formula  symmetry  system  theory  remark  result
Mn3N  I-4  neutral Mn vacancy, Mn-rich  ML-r²SCAN  -  formation energy E_f 1.1 eV
Y₃ZrAl₃Si₂Pd₄  Pm  -  ML-HSE06  -  estimated energy band gap 0.0 eV
Hf2Si on InGaAs2(110)  -  -  ML-r2SCAN with HSE06 band edges  this method failed a lab check  n-SBH -0.2 eV
Na2ScInS4  R-3m  (11-23) surface  ML-r²SCAN  -  ionization potential 5.5 eV
Ni4Ag4Sb3AsS12  P1  -  ML-r2SCAN and r2SCAN+rVV10  -  optical dielectric constant 11
Co₂La₆C  P2₁/c  (101̄) surface plane  ML-r²SCAN  -  F adsorption energy (r2SCAN) -3.1 eV
a-Te-Ge-Si (14 at.% Ge and 8 at.% Si, balance Te)  -  -  ML-r2SCAN with HSE06's shift  a learned potential made the glass; this method failed a lab check  estimated optical band gap E_g from the Tauc plot 0.7 eV
Ag₂PdMg  I4/mmm  (100) surface plane  ML-r²SCAN  -  vacuum work function 4.2 eV